Output of a DFT surrogate for known or invented materials (not first-principles results):

According to ML-HSE, orthorhombic ordered Si₀.₁₂₅Ge₀.₈₇₅O₂ [No. 71] has a total (electronic + ionic) dielectric constant of 13.0.
According to ML-PBEsol+U, rhombohedral Gd₆CrO₁₂ [No. 148] has a total (electronic + ionic) dielectric constant of 33.8.
According to ML-r²SCAN, orthorhombic ordered BeSn₀.₈₇₅Ge₀.₁₂₅N₂ [No. 33] has a total (electronic + ionic) dielectric constant of 11.3.
According to ML-r²SCAN, cubic NiAlCr₄S₈ [No. 216] has a total (electronic + ionic) dielectric constant of 11.9.
At the ML-r2SCANh level, triclinic TlScCe₃Ti₄O₁₆ [No. 1] shows a total (electronic + ionic) dielectric constant of 52.3.
According to ML-r2SCANh, monoclinic Li₂Hf₆O₁₃ [No. 12] has a total (electronic + ionic) dielectric constant of 14.2.
According to ML-r²SCAN, monoclinic PbPd₂TiO₅ [No. 14] has a total (electronic + ionic) dielectric constant of 29.3.
At the ML-r2SCAN+U and HSE06 level, cubic Mn₂Ga₂O₇ [No. 227] shows a total (electronic + ionic) dielectric constant of 22.6.
According to ML-r²SCAN, hexagonal AcInO₃ [No. 194] has a total (electronic + ionic) dielectric constant of 18.4.
At the ML-r²SCAN level, Ca2(SO4)F2 [C2/c] shows a total (electronic + ionic) dielectric constant of 8.5.
At the ML-r²SCAN level, monoclinic Ba₃Sr₂Zr₂N₆ [No. 12] shows a total (electronic + ionic) dielectric constant of 22.1.
According to ML-r2SCAN+rVV10, with HSE06's ε∞, Zn4MnO5 [I-4] has a total (electronic + ionic) dielectric constant of 8.6.
At the ML-r2SCAN+U and HSE06 level, monoclinic TmGaNi₅SnO₁₂ [No. 9] shows a total (electronic + ionic) dielectric constant of 13.6.
According to ML-r2SCAN and r2SCAN+rVV10, monoclinic AsOF [No. 9] has a total (electronic + ionic) dielectric constant of 5.31.
According to ML-r²SCAN, orthorhombic Ca₅Ta₄O₁₅ [No. 51] has a total (electronic + ionic) dielectric constant of 45.0.
According to ML-r²SCAN, SrAl2C2 [Pnma] has a total (electronic + ionic) dielectric constant of 19.7.